Properties predicted by machine learning (not calculations).

With ML-r²SCAN with HSE06 band edges, we obtain for RhAs in contact with Si (110), with Ga segregation (remark: this method failed a lab check) a Schottky barrier to the conduction band of 0.63 eV.